Estimates for ideal, clean interfaces

| compound | functional | remark | work of separation W_sep [J/m2] |
|---|---|---|---|
| NbRu(111) with a NbAu2(11-20) overlayer | surrogate r2SCAN+rVV10 | - | 4.29 |
| P-6m2 MoP(0001) on P-3m1 Cs2PtC2(10-10) | surrogate r2SCAN+rVV10 | this method failed a lab check: work of separation | 0.89 |
| Ce(001) on PtSi(111) (MnP structure) | surrogate r2SCAN+rVV10 | this method has passed no lab check, and failed one on pairs that react | 3.36 |
| Ba2ZrS4(001) with a VTc(111) overlayer | surrogate r2SCAN+rVV10 | this method failed a lab check: work of separation | 1.74 |
| orthorhombic perovskite barium titanate (100) with a palladium diselenide (001) overlayer | surrogate r2SCAN+rVV10 | - | 0.68 |
| TiW(110) [bcc (110)] with a SRO(100) overlayer | surrogate r2SCAN+rVV10 | - | 3.66 |
| Os(0001) on KCl(001) (rock salt structure) | surrogate r2SCAN+rVV10 | this method failed a lab check: a work of adhesion's change between two substrates | 0.43 |
| CuPN2(100) with a molybdenum disilicide (101) overlayer | surrogate r2SCAN+rVV10 | this method failed a lab check: work of separation | 2.92 |
| Pm-3n Mo3Si(111) on Fm-3m Th(100) | surrogate r2SCAN+rVV10 | - | 3.55 |
| Pm-3n V3Sn(100) on R-3c Ga2O3(10-11) | surrogate r2SCAN+rVV10 | this method failed a lab check: work of separation | 3.14 |
| Sr3Ti2O7(001) with a TbMg(100) overlayer | surrogate r2SCAN+rVV10 | this method failed a lab check: work of separation | 2.34 |
| P63mc CdS(10-10) on P63/mmc SrAgP(10-10) | surrogate r2SCAN+rVV10 | - | 0.63 |